Properties predicted by machine learning for materials that may not exist

ML-r²SCAN run on amorphous Al₀.₄Y₀.₄Ta₀.₁₁Si₀.₀₉O₁.₆₅₅ (remark: a learned potential made the glass) finished: per-atom formation energy = -3.38 eV/atom